Estimated by a model fitted to DFT

Task: estimate the surrogate r2SCAN+rVV10 result for Pm-3m Ti3AlC(110) on P63/mmc NiAs(10-10).
Answer: work of separation W_sep 4.16 J/m^2

Q: What does surrogate r2SCAN+rVV10 give for Pm-3m ThTe(110) on C2/m Hf2Te(001)?
A: The work of separation W_sep is 1.39 J/m^2.